| Formula | Symmetry | System | Method | Remark | Result |
|---|---|---|---|---|---|
| Tm6C2TeS3 | C2/m | - | ML-r²SCAN | - | plasma energy 3.4 eV |
| AgMgGaSe3 | Cm | aluminum substitutional on magnesium | ML-HSE | further charges may be stable | trap level Et − Ev (+/0) 1.3 eV |
| WVSi | Pbam | - | ML-r²SCAN | - | shear modulus G 130 GPa |
| amorphous germanium-antimony-tellurium (7 at.% Ge, 20 at.% Sb and 73 at.% Te) | - | - | ML-HSE | a learned potential made the glass | predicted bandgap without tail states 1.1 eV |
| hexagonal vanadium diboride (10-11)/cubic titanium carbide (100) junction | - | - | ML-r2SCAN+rVV10 | this method failed a lab check | interfacial work of separation 2.8 J/m² |
| RbNiNbO4 | P4322 | (110) surface plane | ML-r²SCAN | - | ΔE_O* (r2SCAN) 2.2 eV |
| BaY4Si5O17 | P21/m | potassium substitutional on barium | ML-r2SCAN with HSE06 band edges | further charges may be stable | acceptor ionization energy (0/−) 1.6 eV |
| amorphous titanium dioxide/single-layer molybdenum diselenide interface | - | - | ML-r2SCAN with hybrid band edges | a learned potential made the glass; this method failed a lab check | conduction band discontinuity (TiO2 relative to MoSe2) 0.0 eV |
| bilayer Pt2N | - | - | ML-r2SCAN+rVV10 | this method failed a lab check | work of adhesion 0.47 J/m² |
| copper tantalum telluride | P-43m | tellurium vacancy | ML-r2SCAN+rVV10 with HSE06 band edges | further charges may be stable | acceptor ionization energy (0/−) 1.5 eV |
| indium bismuthide/silicon(001) | - | - | ML-r²SCAN | - | areal energy density of the interface 0.7 J/m² |
| Cs11BC10NO3 | P-1 | - | ML-HSE | - | predicted band gap 0.9 eV |
| orthorhombic YGe3(010)/anti-bixbyite magnesium phosphide (110) junction | - | - | ML-r2SCAN+rVV10 | this method failed a lab check | interfacial work of separation 1.4 J/m² |
| Pt4CuB2 | P-3m1 | - | ML-r²SCAN | - | shear modulus G 55 GPa |
| Na4Lu3BiS8 | P1 | - | ML-r²SCAN | - | high-frequency dielectric constant 5.5 |
| AgCu3Pd2O6 | Pmna | - | ML-r²SCAN | - | effective hole mass 2.7 m₀ |